# ML estimates for materials that may not exist

[ML-r²SCAN] Ag₂SiP₂ (space group #122), Ag_Si + Si_Ag antisite pair, charge: 0: swap energy ΔE_swap for two nearby atoms = 2.42 eV
[ML-r2SCAN+rVV10] YSnSe (space group #139): estimated energy band gap = 0.00 eV
[ML-r²SCAN] Sn₂NbO₄ (space group #84): hole effective mass m_p* = 2.32 mₑ
[ML-r2SCAN with HSE06 band edges] Ga₂GeO₅ (space group #63), substitutional silicon impurity at the gallium site, growth conditions giving the lowest defect formation energy (remark: further charges may be stable): midgap formation energy = -0.10 eV